Estimates for ideal, clean interfaces

1. tribarium silicate (112) (I4/mcm) covered by zirconium trisulfide (001) (P2₁/m): ML-estimated r2SCAN+rVV10 work of separation 0.39 J m-2
2. NbRh₃(100) (Pm3̄m) covered by hafnium monosilicide (110) (Pnma): ML-estimated r2SCAN+rVV10 work of separation 4.24 J m-2
3. silicon disulfide (010) (Ibam) covered by palladium monotelluride (101̄0) (P6₃/mmc): ML-estimated r2SCAN+rVV10 (remark: this method failed a lab check: work of separation) work of separation 0.17 J m-2
4. holmium monosulfide (100) (Fm3̄m) covered by silicon ditelluride (0001) (P3̄m1): ML-estimated r2SCAN+rVV10 work of separation 1.01 J m-2
5. zirconium diselenide (0001) (P3̄m1) covered by trimolybdenum silicide (111) (Pm3̄n): ML-estimated r2SCAN+rVV10 (remark: this method failed a lab check: work of separation) work of separation 1.75 J m-2
6. gadolinium orthogallate (001) (Pnma) covered by NbRh₃(110) (Pm3̄m): ML-estimated r2SCAN+rVV10 (remark: this method failed a lab check: work of separation) work of separation 2.72 J m-2
7. Fd-3m Si(110) on Fm-3m Mg2Sn(110): ML-estimated r2SCAN+rVV10 work of separation 1.52 J m-2
8. magnesium silicide (110) (Fm3̄m) covered by scandium vanadate (100) (I4₁/amd): ML-estimated r2SCAN+rVV10 work of separation 1.34 J m-2
9. I4/mmm In(110) on Fm-3m Co2MnSi(111): ML-estimated r2SCAN+rVV10 work of separation 2.87 J m-2
10. tantalum monoboride (010) (Cmcm) covered by LaZn₅(112̄1) (P6/mmm): ML-estimated r2SCAN+rVV10 work of separation 3.58 J m-2
11. indium monosulfide (100) (Pnnm) covered by copper aluminum oxide (101̄0) (P6₃/mmc): ML-estimated r2SCAN+rVV10 work of separation 0.49 J m-2
12. SrGa₄O₇(100) (C2/c) covered by magnesium(101̄1) (P6₃/mmc): ML-estimated r2SCAN+rVV10 (remark: this method failed a lab check: work of separation) work of separation 2.05 J m-2